ML estimates (not first-principles results):

When LiBrO₄·H₂O (space group C2/c, No. 15) is calculated with ML-r2SCANh, the ΔE_f is -0.57 eV atom⁻¹. When MoTcBr₇ (space group P4₃2₁2, No. 96) is calculated with ML-r2SCAN+rVV10, the ΔE_f is -0.61 eV atom⁻¹. We ran ML-r2SCAN+rVV10 on Mg₂Ge₆Te₃Mo₃Se₁₅ (space group C2, No. 5) and found that its ΔE_f is -0.52 eV atom⁻¹. We ran ML-DFT (PBEsol) on Ca2Pt3In (space group R-3m) and found that its ΔE_f is -0.86 eV atom⁻¹. We ran ML-r2SCAN meta-GGA on CaV₂Co₂P₁₁ (space group Cm, No. 8) and found that its ΔE_f is -0.57 eV atom⁻¹. When Ag₈BiAu₇S₁₆ (space group Cm, No. 8) is calculated with ML-HSEsol, the ΔE_f is -0.08 eV atom⁻¹. When Sc2ZnBi3O8 (space group R-3m) is calculated with ML-r2SCAN meta-GGA, the ΔE_f is -2.06 eV atom⁻¹. We ran ML-r2SCAN+rVV10 on Ta₂VNb₂S₄ (space group R3m, No. 160) and found that its ΔE_f is -1.00 eV atom⁻¹.